Machine-learning estimates, not calculations

Crystal, Symmetry, System, Theory, Remark, Result
SiC, F-43m, "Cu_Si–V_Si complex in the +2 charge state, 3C", ML-r2SCAN, -, migration barrier 4.53 eV
monoclinic HfO2, -, F_i-K_i pair, estimated HSE06, -, equilibrium binding energy at mid-gap 0.68 eV
alpha-quartz SiO2, P3221, Mg on Si's site next to Na on Si's site, estimated HSE06, shallow levels aren't counted, +1/0 thermodynamic level (from VBM) 1.53 eV
cubic BN, -, Ti on B's site next to Y on B's site, ML-HSE06, -, pair binding energy at total charge -1 0.74 eV
wurtzite GaN, -, silicon substituting for nitrogen paired with an oxygen atom at an interstitial site, ML-estimated HSE06, shallow levels aren't counted, transition level above valence band (+1/0) 1.67 eV
silicon, -, As on the Si sublattice in the first coordination shell of a single Li interstitial, surrogate HSE06, shallow levels aren't counted, thermodynamic +2/0 level above the valence band 0.89 eV
bixbyite In2O3, -, complex of Al at an In site and a Fe_i interstitial, ML-estimated HSE06, -, stabilization energy of the pair in Al_In(0) + Fe_i(+1) → Al_In–Fe_i(+1) 0.37 eV
"Hf0.5Zr0.5O2 in hafnia's polar orthorhombic form, with Hf and Zr in alternate (001) planes", -, nearest-neighbour pair of the Sr_Hf substitutional defect and a single Be interstitial, ML-predicted HSE06, shallow levels aren't counted, ε(0/-2) above the valence band maximum 4.65 eV
monoclinic ZrO2, -, substitutional tellurium on the oxygen sublattice paired with substitutional titanium on the zirconium sublattice, ML-HSE06, -, "complex binding energy, Te_O(+4) + Ti_Zr(0) → Te_O–Ti_Zr(+4) 1.37 eV"
wurtzite AlN, "P63mc, No. 186", interstitial Co paired with interstitial vanadium, ML-predicted HSE06, -, binding energy (positive if they attract) (between neutral defects) 1.18 eV